# Learned estimates of DFT results for possibly hypothetical materials

Calculations on AlSb/Al0.4375Ga0.5625Sb on In0.875Al0.125As(001) with ML-HSE06 with spin–orbit coupling (remark: this method failed a lab check) yield an electron barrier from the first layer into the second of 0.02 eV.
With ML-HSE06 with spin–orbit coupling, we obtain for the AlPSb (Sb content 25%)/AlGaAs (Al content 75%) heterojunction on GaAs(001) (remark: this method failed a lab check) an electron barrier from the first layer into the second of 0.38 eV.
Calculations on the InGaSb (In content 68.75%)/MgSeTe (Te content 75%) heterojunction on InSb(001) with ML-HSE06 with spin–orbit coupling (remark: this method failed a lab check) yield an electron barrier from the first layer into the second of 1.19 eV.
With ML-HSE06 with spin–orbit coupling, we obtain for the InAsP (P content 87.5%)/GaAsSb (Sb content 62.5%) heterojunction on InP(001) (remark: this method failed a lab check) an electron barrier from the first layer into the second of 0.28 eV.
Calculations on the In$_{0.6875}$Ga$_{0.3125}$As$_{0.125}$P$_{0.875}$/AlAsP (P content 87.5%) heterojunction on GaAs(001) with ML-HSE06 with spin–orbit coupling (remark: this method failed a lab check) yield an electron barrier from the first layer into the second of -0.16 eV.
Calculations on the AlAsP (P content 68.75%)/InAlP (In content 56.25%) heterojunction on GaP(110) with ML-HSE06 with spin–orbit coupling (remark: this method failed a lab check) yield an electron barrier from the first layer into the second of 0.01 eV.
Calculations on Al0.0625Ga0.9375Sb/Hg0.3125Zn0.6875S0.6875Se0.3125 on InP(001) with ML-HSE06 with spin–orbit coupling (remark: this method failed a lab check) yield an electron barrier from the first layer into the second of -0.75 eV.
Calculations on the MgSSe (Se content 18.75%)/AlGaAs (Al content 6.25%) heterojunction on Si$_{0.21875}$Ge$_{0.78125}$(001) with ML-HSE06 with spin–orbit coupling (remark: this method failed a lab check) yield an electron barrier from the first layer into the second of -0.38 eV.
With ML-HSE06 with spin–orbit coupling, we obtain for In0.625Al0.1875Ga0.1875P/Si0.3125Ge0.6875 on AlAs0.8125Sb0.1875(110) (remark: this method failed a lab check) an electron barrier from the first layer into the second of -0.36 eV.
With ML-HSE06 with spin–orbit coupling, we obtain for the HgMgS (Hg content 25%)/Hg$_{0.375}$Zn$_{0.625}$S$_{0.5625}$Se$_{0.4375}$ heterojunction on GaAs(001) (remark: this method failed a lab check) an electron barrier from the first layer into the second of -0.52 eV.
Calculations on the Al$_{0.625}$Ga$_{0.375}$As$_{0.1875}$P$_{0.8125}$/Al$_{0.8125}$Ga$_{0.1875}$As$_{0.1875}$P$_{0.8125}$ heterojunction on GaP$_{0.9375}$Sb$_{0.0625}$(001) with ML-HSE06 with spin–orbit coupling (remark: this method failed a lab check) yield an electron barrier from the first layer into the second of -0.11 eV.
With ML-HSE06 with spin–orbit coupling, we obtain for the InGaAs (In content 37.5%)/InAs heterojunction on In$_{0.375}$Al$_{0.625}$As(001) (remark: this method failed a lab check) an electron barrier from the first layer into the second of -0.21 eV.
Calculations on the AlGaSb (Al content 81.25%)/In$_{0.0625}$Al$_{0.9375}$As$_{0.3125}$Sb$_{0.6875}$ heterojunction on In$_{0.25}$Al$_{0.75}$Sb(001) with ML-HSE06 with spin–orbit coupling (remark: this method failed a lab check) yield an electron barrier from the first layer into the second of -0.23 eV.
With ML-HSE06 with spin–orbit coupling, we obtain for the AlGaAs (Al content 6.25%)/InAlP (In content 56.25%) heterojunction on InP(001) (remark: this method failed a lab check) an electron barrier from the first layer into the second of 0.43 eV.
Calculations on the AlGaSb (Al content 43.75%)/InAlAs (In content 25%) heterojunction on GaSb(001) with ML-HSE06 with spin–orbit coupling (remark: this method failed a lab check) yield an electron barrier from the first layer into the second of -0.41 eV.
With ML-HSE06 with spin–orbit coupling, we obtain for InP0.5625Sb0.4375/In0.125Ga0.875Sb on InAs0.125Sb0.875(001) (remark: this method failed a lab check) an electron barrier from the first layer into the second of 0.16 eV.